# Learned estimates of DFT results for known or invented materials

Formula	Space group	Case	Functional	Remark	Result
MgY₈(001) surface	Cmcm	-	ML-DFT (r2SCAN)	-	vacuum work function 3.33 eV
LaTlO₂F₂	P4mm	-	ML-DFT (r2SCAN)	-	valence-band hole effective mass 2.43 m₀
KNaTiO₃	C2/c	-	ML-DFT (r2SCAN)	-	shear modulus of elasticity 33.7 GPa
Co₃Ni₂Ir₂	P1	-	ML-DFT (r2SCAN)	-	intraband plasma frequency 3.87 eV
barium in titanium at 900 K	-	-	ML-DFT (r2SCAN)	-	grain-boundary segregation free energy ΔG_seg -0.58 eV
SmZn₃P₃	P6₃/mmc	-	ML-hybrid DFT (HSE06)	-	E_form -0.74 eV/atom
LaCu₂	Fd-3m	neutral copper monovacancy, copper chemical potential at its upper limit	ML-DFT (r2SCAN)	-	ΔE_f 0.65 eV
Sc₄PtZn₂Ag	R-3m	-	ML-DFT (r2SCAN)	-	compression modulus 98 GPa
In₃Se₄	P-43m	-	ML-r2SCAN+rVV10	-	shear modulus of elasticity 6.0 GPa
Ba₈Ti₃Ag₃N₃(130) surface	Cmcm	-	ML-DFT (r2SCAN)	-	vacuum work function 2.38 eV
Al₃GaCo₆Rh₄	C2/m	-	ML-DFT (r2SCAN)	-	predicted band gap E_g 0.00 eV
Ca₁₅Ti₄Ni₆Ge₁₅	C2/m	-	ML-DFT (r2SCAN)	-	shear modulus of elasticity 39.2 GPa
Cr₂Co₁₃(10-1) surface	P-1	-	an ML model of the study of adsorption in HSE06+D4 (starting from r2SCAN's structures)	-	HSE06-D4 E_ad of H -0.90 eV
ScFeTeO₆	P-31c	-	ML-r2SCAN+U	without LO-TO splitting	highest-frequency Γ mode without LO–TO splitting 739 cm-1
Ni₄EuO(FeO₃)₃	Cm	-	ML-r2SCAN and HSE06	-	ε_inf 5.22
MgBeAl₄Si₂N₈	Pm	interstitial hydrogen	an ML model of the study of a defect (r2SCAN, against HSE06's band edges)	further charges may be stable	mid-gap defect formation energy in the most favourable chemical-potential limit 1.91 eV